| Formula | Symmetry | Case | Method | Remark | Result |
|---|---|---|---|---|---|
| Bi(0001) deposited on ZnTiO₃(0001) | - | - | ML-r2SCAN+rVV10 with HSE06 band edges | - | electron barrier 2.25 eV |
| SrₓCa₁₋ₓSnO₃ (x = 0.5)/PbTiO₃ on SrTiO₃(001) | - | - | an ML model of a dielectric-dependent hybrid with spin–orbit coupling | this method failed a lab check | hole barrier from the first layer into the second -1.91 eV |
| Pd(001) deposited on Ta-terminated TaB₂(0001) | - | - | ML-r2SCAN+rVV10 | this method failed a lab check | work of separation 5.69 J/m² |
| amorphous Ge51Si49 oxide | - | - | ML-r2SCAN with HSE06's shift | a learned potential made the glass; this method failed a lab check | estimated Tauc gap 5.55 eV |
| amorphous Ga₀.₉Y₀.₁O₁.₅ in contact with GaAs | - | - | ML-r2SCAN with hybrid band edges | a learned potential made the glass; this method failed a lab check | electron barrier 0.10 eV |
| KRb₃SmGeSb₃ | Imm2, no. 44 | - | ML-r2SCAN+rVV10 | 4f levels left out | estimated band gap 1.09 eV |
| Al₀.₇₉Y₀.₁₅Si₀.₀₆O₀.₆₁₂N₀.₆₁₂ glass | - | - | ML-r2SCAN+rVV10 | a learned potential made the glass | density 3.49 g/cm³ |
| RbAcS₂ | R3̄m, no. 166 | interstitial Rb | ML-HSE06 hybrid DFT | further charges may be stable | transition level above valence band (+1/0) 3.55 eV |